# Values estimated by a neural network for known or invented materials (not calculations)

We ran ML-r²SCAN on Sr5(PO4)3I (P6_3/m) and found that its in-plane (ab) electron effective mass is 0.5 mₑ.
We ran ML-r2SCAN+U on HgMnScO6 (P312) and found that its in-plane (ab) electron effective mass is 1.3 mₑ.
When Co(OH)F (R3m) is calculated with ML-r2SCAN+U+rVV10, the in-plane (ab) electron effective mass is 0.9 mₑ.
When TbZn3P3 (P6_3/mmc) is calculated with ML-r²SCAN, the in-plane (ab) electron effective mass is 0.4 mₑ.
We ran ML-r²SCAN on Zn16ZrSi7O32 (I-4) and found that its in-plane (ab) electron effective mass is 0.4 mₑ.
When Cs2LaPuO2Se2 (P4mm) is calculated with ML-r²SCAN, the in-plane (ab) electron effective mass is 6 mₑ.
We ran ML-r2SCAN+rVV10 on NaPbBr2Cl (I4/mcm) and found that its in-plane (ab) electron effective mass is 0.5 mₑ.
We ran ML-r²SCAN on K3Tl(SeO4)2 (P-3m1) and found that its in-plane (ab) electron effective mass is 0.6 mₑ.